Within ML-r²SCAN, Ge28B2Ir2C31 (P-43m) is found to have an electronic permittivity by r2SCAN of 8.4.